cesium yttrium nickel selenide CsYNiSe₃ in Cmcm by ML-r²SCAN+rVV10 shifted to the HSE06 gap -> refractive index at 589 nm (along c) 2.79
ferroelectric KH₂PO₄ by ML-r²SCAN shifted to the HSE06 gap -> refractive index at 589 nm (along c) 1.50